# Surrogate-model predictions for materials that may not exist (not simulated directly)

At the ML-r2SCAN+rVV10 with HSE06 band edges level, Ir (001)/Li2O (110) shows a barrier height ΦBn of 3.75 eV.
At the ML-r2SCAN+rVV10 with HSE06 band edges level, Mg (0001)/ZnO (11−20) shows a barrier height ΦBn of -0.30 eV.
According to ML-r2SCAN+rVV10 with HSE06 band edges, Cu(001) on CaZrO3(001) (orthorhombic perovskite structure) has a barrier height ΦBn of 1.81 eV.
According to ML-r2SCAN+rVV10 with HSE06 band edges, Ta(110) on LaOBr(001) (matlockite structure) has a barrier height ΦBn of 1.22 eV.
At the ML-r2SCAN+rVV10 with HSE06 band edges level, Cu (001)/CaTiO3 (001) shows a barrier height ΦBn of 0.22 eV.
According to ML-r2SCAN+rVV10 with HSE06 band edges, Rh(001) on InTaO4(010) (wolframite structure) has a barrier height ΦBn of 2.00 eV.
At the ML-r2SCAN+rVV10 with HSE06 band edges level, Cu3Au (111)/CaMoO4 (001) shows a barrier height ΦBn of 0.68 eV.
At the ML-r2SCAN+rVV10 with HSE06 band edges level, Ir (111)/NaTaO3 (120) shows a barrier height ΦBn of 0.86 eV.
According to ML-r2SCAN+rVV10 with HSE06 band edges, CuPd (110)/corundum-type Al2O3 (0001) has a barrier height ΦBn of 5.46 eV.
At the ML-r2SCAN+rVV10 with HSE06 band edges level, Pb(001) on NaF(110) (rock salt structure) shows a barrier height ΦBn of 3.68 eV.
According to ML-r2SCAN+rVV10 with HSE06 band edges, Fe (110)/SnO2-terminated BaSnO3 (001) has a barrier height ΦBn of -0.39 eV.
According to ML-r2SCAN+rVV10 with HSE06 band edges, Na (110)/AlN (10−10) has a barrier height ΦBn of 2.50 eV.
According to ML-r2SCAN+rVV10 with HSE06 band edges, W (110)/WO3 (010) has a barrier height ΦBn of -0.15 eV.
At the ML-r2SCAN+rVV10 with HSE06 band edges level, CuZn(110) on TiO2(110) (brookite structure) shows a barrier height ΦBn of 0.39 eV.
At the ML-r2SCAN+rVV10 with HSE06 band edges level, Cu (001)/MgO (110) shows a barrier height ΦBn of 3.09 eV.
According to ML-r2SCAN+rVV10 with HSE06 band edges, Pd(001) on Sr-ended SrHfO3(101) (orthorhombic perovskite structure) has a barrier height ΦBn of 3.11 eV.